Y2As4Ge3Si in P-4m2
functional: ML-r2SCAN meta-GGA
highest plasma frequency: 5.43 eV

V4Cr2Ga in R-3m
functional: ML-r2SCAN meta-GGA
highest plasma frequency: 2.66 eV

Ti12Sb3AuCl2O3 in Cmcm
functional: ML-r2SCAN meta-GGA
highest plasma frequency: 2.79 eV

tetragonal LaCuPdSn<sub>2</sub> in No. 129
functional: ML-r2SCAN meta-GGA
highest plasma frequency: 5.25 eV

Ba2Ni2Hg in C2/c
functional: ML-r2SCAN meta-GGA
highest plasma frequency: 2.65 eV

trigonal LaAu<sub>2</sub>Ge<sub>2</sub>Sn in No. 164
functional: ML-r2SCAN meta-GGA
highest plasma frequency: 4.50 eV

monoclinic Gd<sub>6</sub>As<sub>2</sub>S in No. 12
functional: ML-r²SCAN+rVV10
highest plasma frequency: 2.46 eV

monoclinic Ac<sub>2</sub>CuS<sub>4</sub> in No. 11
functional: ML-r2SCAN meta-GGA
highest plasma frequency: 5.08 eV

rhombohedral HfMgAu<sub>6</sub> in No. 166
functional: ML-r2SCAN meta-GGA
highest plasma frequency: 5.46 eV

tetragonal BaPt<sub>4</sub>Ge<sub>4</sub> in No. 137
functional: ML-r2SCAN meta-GGA
highest plasma frequency: 4.11 eV

monoclinic YbIn<sub>2</sub>SnSe<sub>4</sub> in No. 10
functional: ML-r²SCAN+rVV10
highest plasma frequency: 2.73 eV

orthorhombic Ti<sub>6</sub>FeIn<sub>2</sub> in No. 38
functional: ML-r2SCAN meta-GGA
highest plasma frequency: 1.98 eV